Machine-learning estimates, not calculations

- P63/mmc Tc(0001) on I4/mcm Nb5Si3(110): ML-estimated r²SCAN+rVV10 ideal work of separation 4.52 J m⁻²
- Pnma SrRuO3(100) on Fm-3m Ir2P(110): ML-estimated r²SCAN+rVV10 ideal work of separation 2.12 J m⁻²